Estimated by a model fitted to DFT

According to ML-estimated r²SCAN+rVV10, Pnma PtSi(100) on Fd-3m LaMg2(111) has an ideal work of separation (W_sep) of 3.16 J/m².